# Surrogate-model predictions for materials that may not exist

KBe₄P₃(001) surface [P4/mmm] by ML-r2SCAN+rVV10 → surface energy σ 0.6 J/m²